Estimated by a model fitted to DFT

According to estimated r2SCAN+rVV10, Im-3m Li(110) on Cmcm BaPdS2(010) (remark: this method failed a lab check: work of separation) has a work of separation of 1.45 J m-2. At the estimated r2SCAN+rVV10 level, Pm-3m HoRh(100) on Pm-3m LaSn3(111) shows a work of separation of 2.83 J m-2. At the estimated r2SCAN+rVV10 level, hexagonal InGaO3(0001) on top of orthorhombic Ca3SiO(110) shows a work of separation of 2 J m-2. According to estimated r2SCAN+rVV10, tetragonal Ti5Te4(100) on top of FeB-type ZrGe(001) has a work of separation of 0.93 J m-2. At the estimated r2SCAN+rVV10 level, fcc Pt(110) on top of cubic ScF3(100) (remark: this method failed a lab check: work of separation) shows a work of separation of 0.51 J m-2. At the estimated r2SCAN+rVV10 level, cubic Nb3Pt(110) on top of hcp Tl(0001) shows a work of separation of 2.23 J m-2. According to estimated r2SCAN+rVV10, Pnnm CrB4(001) on Pmmn Cu3Ge(100) has a work of separation of 3.54 J m-2. At the estimated r2SCAN+rVV10 level, P63mc InN(11-20) on Fm-3m PbS(100) shows a work of separation of 1.74 J m-2. According to estimated r2SCAN+rVV10, hexagonal NbSi2(0001) on top of hexagonal Zr5Al3C(0001) has a work of separation of 3.61 J m-2. According to estimated r2SCAN+rVV10, rhombohedral Bi(0001) on top of orthorhombic RuB2(100) has a work of separation of 1.14 J m-2. According to estimated r2SCAN+rVV10, hexagonal TaB2(0001) on top of rhombohedral Al2O3(0001) (remark: this method failed a lab check: work of separation) has a work of separation of 1.44 J m-2. At the estimated r2SCAN+rVV10 level, Fm-3m Al(111) on I-42m Ag2ZnSnS4(103) (remark: this method failed a lab check: work of separation) shows a work of separation of 1.29 J m-2. At the estimated r2SCAN+rVV10 level, CuPd(110)/Si3N4(10−10) (α-silicon nitride type) (remark: this method failed its lab check) shows a work of separation of 2.3 J m-2. At the estimated r2SCAN+rVV10 level, rhombohedral CrGeTe3(0001) on top of orthorhombic Ca3GeO(011) shows a work of separation of 0.71 J m-2. According to estimated r2SCAN+rVV10, hexagonal Be(0001) on top of cubic Ge(110) (remark: this method failed a lab check: work of separation) has a work of separation of 1.96 J m-2. According to estimated r2SCAN+rVV10, fcc Ag(100) on top of orthorhombic Sr2Nb2O7(010) (remark: this method failed a lab check: work of separation) has a work of separation of 0.63 J m-2. At the estimated r2SCAN+rVV10 level, rhombohedral LaCuO3(01-12) on top of orthorhombic Na2S5(011) (remark: this method failed a lab check: work of separation) shows a work of separation of 0.64 J m-2. At the estimated r2SCAN+rVV10 level, fcc Al(100) on top of monoclinic Li3TaO4(001) (remark: this method failed a lab check: work of separation) shows a work of separation of 0.65 J m-2. According to estimated r2SCAN+rVV10, hexagonal Nb3Se4(10-10) on top of CaFe2O4-type SrY2O4(001) (remark: this method failed a lab check: work of separation) has a work of separation of 1.59 J m-2. At the estimated r2SCAN+rVV10 level, tetragonal CuAlSe2(110) on top of monoclinic SrNb2O6(010) shows a work of separation of 0.8 J m-2. According to estimated r2SCAN+rVV10, tetragonal Nb5Se4(100) on top of cubic AlP(110) (remark: this method failed a lab check: work of separation) has a work of separation of 0.41 J m-2. According to estimated r2SCAN+rVV10, trigonal GaPO4(10-10) on top of orthorhombic BeSiN2(100) has a work of separation of 1.71 J m-2. At the estimated r2SCAN+rVV10 level, hexagonal Nb2GaC(0001) on top of cubic ScPt3(110) shows a work of separation of 5.51 J m-2. According to estimated r2SCAN+rVV10, Be(0001)/B-terminated aluminium diboride-structured ScB2(0001) (remark: this method has passed no lab check, and failed one on pairs that react) has a work of separation of 4.43 J m-2. At the estimated r2SCAN+rVV10 level, WC-type MoP(10-11) on top of orthorhombic Ca2SnO4(010) (remark: this method failed a lab check: work of separation) shows a work of separation of 2 J m-2. According to estimated r2SCAN+rVV10, tetragonal CaO2(001) on top of SiO2(001) (I-42d) has a work of separation of 1.2 J m-2. At the estimated r2SCAN+rVV10 level, I4/mcm Cr5B3(001) on P4/nmm BiOF(001) (remark: this method failed a lab check: work of separation) shows a work of separation of 1.59 J m-2. According to estimated r2SCAN+rVV10, D022 NbGa3(101) on top of cubic HfC(100) has a work of separation of 2.19 J m-2. At the estimated r2SCAN+rVV10 level, cubic MgAg(110) on top of monoclinic SrAl4O7(001) (remark: this method failed a lab check: work of separation) shows a work of separation of 1.41 J m-2. According to estimated r2SCAN+rVV10, Pn-3m Cu2O(110) on Pnma SnSe(100) has a work of separation of 1.16 J m-2. According to estimated r2SCAN+rVV10, cubic LaMg(100) on top of cubic CoSi(100) has a work of separation of 2.93 J m-2. According to estimated r2SCAN+rVV10, monoclinic TiO(201) on top of tetragonal BaTiO3(110) (remark: this method failed a lab check: work of separation) has a work of separation of 2.17 J m-2.